Output of a DFT surrogate for possibly hypothetical materials (not calculations)

[ML-r²SCAN+rVV10] Br6CaRbSc (No. 149): predicted direct gap Eg^dir = 3.72 eV
[ML-HSE06 hybrid DFT] LaS3Sm (No. 11) (remark: 4f levels left out): predicted direct gap Eg^dir = 1.48 eV
[ML-HSE06 hybrid DFT] KTmZrSe4 (P-1) (remark: 4f levels left out): predicted direct gap Eg^dir = 2.02 eV
[ML-HSE06 hybrid DFT] C16H12N2MgO8S4 (No. 2): predicted direct gap Eg^dir = 2.96 eV
[ML-r²SCAN+rVV10] O6SiSn2 (No. 189): predicted direct gap Eg^dir = 2.44 eV
[ML-HSE06 hybrid DFT] CuFr4GaTe4 (No. 23): predicted direct gap Eg^dir = 2.22 eV
[ML-r²SCAN+rVV10] LaSe6Tl3U2 (No. 12): predicted direct gap Eg^dir = 0.51 eV
[ML-r2SCAN meta-GGA] Cs3LuO6Sb2 (No. 164): predicted direct gap Eg^dir = 3.25 eV
[ML-HSE06 hybrid DFT] Na2CoHf2S6 (C2/m): predicted direct gap Eg^dir = 2.34 eV
[ML-r²SCAN+U] CrFeO6Ru (No. 8): predicted direct gap Eg^dir = 0.46 eV
[ML-HSE06 hybrid DFT] CoCrS4Y (No. 74): predicted direct gap Eg^dir = 1.51 eV
[ML-HSE06 hybrid DFT] N6Sc2Ti3 (No. 12): predicted direct gap Eg^dir = 1.41 eV
[ML-HSE06+D3] Gd3O6Y (No. 160): predicted direct gap Eg^dir = 5.29 eV
[ML-r2SCAN meta-GGA] AgF6InTb (No. 149) (remark: 4f levels left out): predicted direct gap Eg^dir = 0.82 eV
[ML-HSE06 hybrid DFT] Mg4O9Sb2 (No. 165): predicted direct gap Eg^dir = 4.87 eV
[ML-r2SCAN meta-GGA] ScRhF6 (Immm): predicted direct gap Eg^dir = 1.87 eV